# Properties predicted by machine learning

With ML-r²SCAN, we obtain for BiDyO3 (space group R3m) an abs(dh) of 11.93 pC/N.

Calculations on MgNiFeMoO6 (space group Pmn21) with ML-r2SCAN+U and HSE06 yield an abs(dh) of 2.28 pC/N.

With ML-r²SCAN, we obtain for SiB12H12 (space group P31c) an abs(dh) of 1.26 pC/N.

Calculations on Sc2Te2S (space group R3m) with ML-r2SCAN+rVV10 and r2SCAN yield an abs(dh) of 8.57 pC/N.

With ML-r2SCAN and HSE06, we obtain for IrTa(AsO₄)₃ (space group P1) an abs(dh) of 2.84 pC/N.

With ML-r²SCAN, we obtain for ZrTiSi₂O₈ (space group P2) an abs(dh) of 1.20 pC/N.

Calculations on FeIrSbO₆ (space group P4₂nm) with ML-r2SCAN+U and HSE06 yield an abs(dh) of 0.30 pC/N.

With ML-PBEsol+U, we obtain for EuMgSnS₄ (space group Ama2) an abs(dh) of 2.80 pC/N.

With ML-r²SCAN, we obtain for LiCu₂PS₄ (space group Pmn2₁) an abs(dh) of 0.49 pC/N.

Calculations on NiRhReO6 (space group P42nm) with ML-PBEsol+U yield an abs(dh) of 0.92 pC/N.

Calculations on CdZnSe2 (space group I-42d) with ML-r²SCAN yield an abs(dh) of 0.02 pC/N.

Calculations on LiLa₂Hf₂NbO₁₀ (space group P6₃) with ML-r²SCAN yield an abs(dh) of 3.90 pC/N.